Approximate values from a learned model for materials that may not exist:

## Hf(0001) on top of lithium niobate-structured LiTaO3(10−10)
ML-r²SCAN+rVV10 results
remark: this method failed a lab check
work of separation: 2.3 J/m^2

## Co(0001) on top of rutile-structured OsO2(101)
ML-r²SCAN+rVV10 results
remark: this method failed a lab check
work of separation: 2.8 J/m^2

## CuPd(110) on KBr(110) (rock salt structure)
ML-r²SCAN+rVV10 results
remark: this method failed a lab check
work of separation: 0.6 J/m^2

## Ag(111) on top of monazite-structured LaPO4(010)
ML-r²SCAN+rVV10 results
remark: this method failed a lab check
work of separation: 0.5 J/m^2

## Pt(111) on top of rock salt-structured BaO(001)
ML-r²SCAN+rVV10 results
remark: this method failed a lab check
work of separation: 1.2 J/m^2

## CuAu(101) on top of S-terminated 211 MAX-structured Ti2SC(0001)
ML-r²SCAN+rVV10 results
remark: this method failed a lab check
work of separation: 1.6 J/m^2

## Pb(001) on top of rock salt-structured TiC(110)
ML-r²SCAN+rVV10 results
remark: this method failed a lab check
work of separation: 2.0 J/m^2

## Co(0001) on top of scheelite-structured CaMoO4(112)
ML-r²SCAN+rVV10 results
remark: this method failed a lab check
work of separation: 0.9 J/m^2